Ga vacancy diffusion in Ga7ScN8 (Cm) (ion charge: 3, path: the easiest) was studied in ML-r2SCAN on a learned potential's paths, where its barrier height for migration equals 1.75 eV. Te vacancy diffusion in In2TeSe4 (I4/m) (ion charge: 1, path: the easiest) was studied in ML-r2SCAN on a learned potential's paths, where its barrier height for migration equals 1.25 eV. Within ML-r2SCAN+rVV10 on a learned potential's paths, Se diffusing interstitially in strontium monoselenide (P6_3mc) (path: the easiest) is found to have a barrier height for migration of 0.37 eV. Li diffusing interstitially in LiCd2GaTe4 (Pmn2_1) (ion charge: 1, path: the easiest) was studied in ML-HSE06 on a learned potential's paths, where its barrier height for migration equals 0.39 eV. Within ML-r2SCAN on a learned potential's paths, Tm vacancy diffusion in Tm3Ag3As3S5 (Immm) (path: the easiest) is found to have a barrier height for migration of 1.98 eV. Ca vacancy diffusion in calcium zirconium trioxide (Cm) (ion charge: 2, path: the easiest) was studied in ML-r2SCAN on a learned potential's paths, where its barrier height for migration equals 1.91 eV. Ti vacancy diffusion in Ti4Ga3Ge2B2 (Fm-3m) (path: the easiest) was studied in ML-r2SCAN on a learned potential's paths, where its barrier height for migration equals 2.62 eV. Within ML-r2SCAN on a learned potential's paths, Pt vacancy diffusion in LiPt3 (Pm-3m) (path: the easiest) is found to have a barrier height for migration of 1.57 eV. Te migration by the interstitial mechanism in CdIn2Te4 (I-4) (path: the easiest) was studied in ML-r2SCAN+rVV10 on a learned potential's paths, where its barrier height for migration equals 0.42 eV. Within ML-HSE06 on a learned potential's paths, Te migration by the vacancy mechanism in CuTe (F-43m) (charge: -2, path: the easiest) is found to have a barrier height for migration of 0.83 eV. Within ML-r2SCAN on a learned potential's paths, Co vacancy diffusion in CoGaAl (I4/mmm) (path: the easiest) is found to have a barrier height for migration of 2.09 eV. Ba diffusing interstitially in BaAuH (P4/nmm) (path: the easiest) was studied in ML-r2SCAN+rVV10 on a learned potential's paths, where its barrier height for migration equals 0.63 eV. Within ML-HSE06 on a learned potential's paths, B vacancy diffusion in strontium metaborate (R-3c) (ion charge: 2, path: the easiest) is found to have a barrier height for migration of 1.19 eV. Within ML-r2SCAN on a learned potential's paths, Sn migration by the interstitial mechanism in V6ZnSn (Pm-3) (path: the easiest) is found to have a barrier height for migration of 0.61 eV. Within ML-HSE06 on a learned potential's paths, Cd migration by the vacancy mechanism in CdZrO3 (Amm2) (charge: 2, path: the easiest) is found to have a barrier height for migration of 1.68 eV. Y vacancy diffusion in yttrium tritelluride (Cmcm) (path: the easiest) was studied in ML-r2SCAN+rVV10 on a learned potential's paths, where its barrier height for migration equals 1.87 eV. Mo vacancy diffusion in TmMoO4Cl (C2/m) (ion charge: 3, path: the easiest) was studied in ML-HSE06 on a learned potential's paths, where its barrier height for migration equals 2.09 eV. Within ML-r2SCAN on a learned potential's paths, Ba migration by the vacancy mechanism in Ba4Cu5 (Pbam) (path: the easiest) is found to have a barrier height for migration of 0.45 eV. Li diffusing interstitially in Li8PSb7O24 (R3) (ion charge: 1, path: the easiest) was studied in ML-r2SCAN on a learned potential's paths, where its barrier height for migration equals 0.80 eV. Within ML-HSE06 on a learned potential's paths, S diffusing interstitially in Sc3PdS (Cmcm) (path: the easiest) is found to have a barrier height for migration of 1.47 eV. Sc vacancy diffusion in ScCr3N4 (Cm) (ion charge: 3, path: the easiest) was studied in ML-HSE06 on a learned potential's paths, where its barrier height for migration equals 1.59 eV. Within ML-r2SCAN+rVV10 on a learned potential's paths, S diffusing interstitially in CdMn2S3 (Cc) (path: the easiest) is found to have a barrier height for migration of 0.54 eV. Within ML-r2SCAN+rVV10 on a learned potential's paths, F diffusing interstitially in AgThSe2F (P2_1/m) (ion charge: -1, path: the easiest) is found to have a barrier height for migration of 0.55 eV. Within ML-r2SCAN on a learned potential's paths, Ca migration by the vacancy mechanism in Ca5Si3 (P63/mcm) (path: the easiest) is found to have a barrier height for migration of 0.55 eV. Within ML-HSE06 on a learned potential's paths, K vacancy diffusion in KTl5O3 (P2/m) (ion charge: 3, path: the easiest) is found to have a barrier height for migration of 0.76 eV. Within ML-r2SCAN on a learned potential's paths, Cu diffusing interstitially in tricopper germanide (Cmcm) (path: the easiest) is found to have a barrier height for migration of 0.05 eV. Se vacancy diffusion in HgBeSe2 (P3_121) (ion charge: 2, path: the easiest) was studied in ML-r2SCAN+rVV10 on a learned potential's paths, where its barrier height for migration equals 1.24 eV. Within ML-HSE06 on a learned potential's paths, Ba diffusing interstitially in Ba3Ni5SnSO5 (P-1) (ion charge: 2, path: the easiest) is found to have a barrier height for migration of 0.97 eV. Within ML-r2SCAN on a learned potential's paths, Y vacancy diffusion in yttrium monoaluminate (Pm-3m) (ion charge: 3, path: the easiest) is found to have a barrier height for migration of 3.70 eV. Within ML-HSE06 on a learned potential's paths, Zr diffusing interstitially in ZrVSi2O7 (C2) (ion charge: 3, path: the easiest) is found to have a barrier height for migration of 1.82 eV. Within ML-r2SCAN on a learned potential's paths, Ge migration by the vacancy mechanism in TiGe2 (Fddd) (path: the easiest) is found to have a barrier height for migration of 0.21 eV. Within ML-HSE06 on a learned potential's paths, Pb vacancy diffusion in Pb4MoTi3O12 (I4mm) (ion charge: 2, path: the easiest) is found to have a barrier height for migration of 2.65 eV.